{"formula": "Ba7Zr(SbO3)6", "sg": "R-3", "xc": "ML-HSE06", "electronic part of the relative permittivity (ε_el)": 4.0}